Si22C29O13H36 glass (at.%, ρ = 2.338 g/cm³); ML-r2SCAN meta-GGA (remark: a learned potential made the glass); dielectric constant κ (static) 6.06
Sr4Ta2O9(011) slab in Cccm; ML-RPBE; ΔE_Cl (RPBE) -0.30 eV
monolayer BiOCl on RuO2(110); ML-r2SCAN+rVV10 with HSE06 band edges (remark: this method failed a lab check); electron Schottky barrier 0.52 eV
Rh2Pd2Pt3 in C2/m; ML-r2SCAN meta-GGA; bulk elastic modulus 232 GPa
YPtNiSn2 in I-4m2; ML-r2SCAN meta-GGA; plasma frequency ωp 4.94 eV
Na2LiAsS4 in I-42m; ML-vdW-DF3-opt2; formation energy per atom -0.83 eV atom⁻¹
Ca7In3N2(401) slab in Cmmm; ML-DFT (PBEsol); surface energy σ 0.80 J/m2
ML WSe2 covered by amorphous Ti0.7Sr0.3O1.7; ML-r2SCAN with hybrid band edges (remark: a learned potential made the glass; this method failed a lab check); CBM of Ti0.7Sr0.3O1.7 relative to WSe2 1.15 eV
Ti2Pd3 in I-42m; ML-DFT (PBEsol); modulus of rigidity (G) 46.5 GPa
CaZnNiTi3O9 in P3; ML-r2SCAN+U and HSE06; ε∞ 4.64
amorphous As72Y28 oxynitride with 29% N; an ML model of a learned potential; mass per unit volume 4.53 g cm⁻³
K2PtN2 in P-3m1; ML-r2SCAN meta-GGA; direction-averaged phonon thermal conductivity of the isotopically pure crystal at room temperature from the Boltzmann transport equation with r2SCAN 7.1 W/m·K
Sc5Si2Se(110) slab in I4/mcm; ML-r2SCAN meta-GGA; WF 3.19 eV
RbAsUO6 in C2/m; ML-DD-r2SCANH with spin-orbit coupling; predicted bandgap energy 5.73 eV
MgO–SiO2 glass (58 mol% MgO, 42 mol% SiO2); an ML model of a learned potential; mass per unit volume 2.70 g cm⁻³
glassy Ga60Al30Sn3Sb7 (at.%); ML-r2SCAN+rVV10 (remark: a learned potential made the glass); density (d) 5.22 g cm⁻³